Mn1 O6 V2 (No. 12), temperature: 300 K by ML-r2SCAN+U → κ_lat without phonon-isotope scattering 4.3 W m⁻¹ K⁻¹
cubic CoGa (110) on tetragonal HfO₂ (001) by ML-r2SCAN+rVV10 (remark: this method failed a lab check) → work of interfacial separation 0.96 J/m2
YAlO₃ (100)–Pt (001) interface by ML-r2SCAN+rVV10 (remark: this method failed a lab check) → work of separation (WoS) 1.57 J/m2
AcIr3Ga2 (Pbcn), neutral Ir vacancy, Ir-rich by ML-DFT (r2SCAN) → defect formation energy 1.08 eV
Cu (No. 225), dilute As impurity by ML-DFT (r2SCAN) → E_sol relative to the pure solute element 0.36 eV
Ba3 Ge9 In7 Zn18 (No. 189) by ML-DFT (r2SCAN) → estimated band gap 0.00 eV
Sr2NiPd3Al4 (P-4m2) by ML-DFT (r2SCAN) → intraband plasma frequency 4.73 eV
Cmcm CaSO4(100) on F-43m BeSe(110) by ML-r2SCAN+rVV10 (remark: this method failed a lab check) → work of interfacial separation 0.44 J/m2
Al2 Ga2 Sr1(001) surface (No. 129) by ML-DFT (r2SCAN) → specific surface energy 0.95 J/m2
LaRh₂ on a Ge (111) substrate by ML-DFT (r2SCAN) → interface energy E_int -0.37 J/m2
crystalline MoNi/amorphous Al₂O₃ stack by ML-DFT (r2SCAN) (remark: a learned potential made the glass; this method failed a lab check) → Φm,eff 4.44 eV
F20 Ra4 Re3 (No. 9) by ML-DFT (r2SCAN) → estimated band gap 2.12 eV
trigonal SiO₂ (10-10)/orthorhombic Ca₂Ge (011) stack by ML-r2SCAN+rVV10 with HSE06 band edges → valence band offset (SiO₂ relative to Ca₂Ge) -5.16 eV
Ge1 O5 Rb1 Sb1(010) surface (No. 41), from the bulk band edges by ML-DFT (r2SCAN) → ionization potential 6.80 eV
SrTiO₃–BaSn₀.₂₅Ti₀.₇₅O₃ heterointerface on La₀.₅Y₀.₅ScO₃(001) by an ML model of a dielectric-dependent hybrid + SOC (remark: this method failed a lab check) → conduction band offset (BaSn₀.₂₅Ti₀.₇₅O₃ relative to SrTiO₃) -0.16 eV
byströmite (MgSb₂O₆) by ML-DFT (r2SCAN) (remark: without LO-TO splitting) → highest Γ-point phonon frequency 801 cm⁻¹